Estimated by a model fitted to DFT

[ML-HSE] monoclinic hafnium(IV) oxide, Y_Hf-N_i (remark: shallow levels aren't counted): (1+/0) charge transition level above the VBM = 2.21 eV
[estimated HSE] zircon-type hafnium(IV) silicate, Mg_Hf-H_i: association energy for neutral defects (> 0 is attractive) = 6.2 eV
[ML-HSE] β-gallium sesquioxide, As_O-Ti_Ga (remark: shallow levels aren't counted): (4+/2+) charge transition level below the CBM = 2.82 eV
[ML-predicted r²SCAN] hexagonal lanthanum sesquioxide (P-3m1, no. 164), V_La-mediated Ta_La diffusion, q=-1: migration barrier = 2.16 eV
[ML-predicted HSE] cubic boron monoarsenide (F-43m, no. 216), B_As-Sr_B: association energy for B_As¹⁻ + Sr_B¹⁻ -> (B_As–Sr_B)²⁻ (> 0 is attractive) = 1.06 eV
[surrogate HSE] magnesium monoxide (Fm-3m, no. 225), Fe_Mg-Li_Mg (remark: shallow levels aren't counted): (1+/0) charge transition level above the VBM = 1.02 eV
[ML-predicted HSE] corundum (aluminum(III) oxide), Ga_Al-Se_O: association energy for Ga_Al⁰ + Se_O¹⁺ -> (Ga_Al–Se_O)¹⁺ (> 0 is attractive) = 0.25 eV
[surrogate HSE] 2H-tungsten(IV) sulfide (P63/mmc, no. 194), Nb_W-Se_S: association energy for EF = Ev + Eg/2 (> 0 is attractive) = -0.06 eV
[ML-HSE] 4H-carborundum (P63mc, no. 186), Sc_Si-O_i (remark: shallow levels aren't counted): (1+/0) charge transition level above the VBM = 0.54 eV
[ML-HSE] rutile (titanium(IV) oxide), F_O-Te_O: association energy for F_O¹⁺ + Te_O⁴⁺ -> (F_O–Te_O)⁵⁺ (> 0 is attractive) = 0.12 eV
[ML-predicted HSE] disilicon dinitride oxide (Cmc21, no. 36), Cl_N-Si_N (remark: shallow levels aren't counted): (2+/1+) charge transition level above the VBM = 1.27 eV
[surrogate HSE] sphalerite zinc monoselenide, As_Zn-W_Zn: association energy for As_Zn¹⁺ + W_Zn²⁺ -> (As_Zn–W_Zn)³⁺ (> 0 is attractive) = -0.55 eV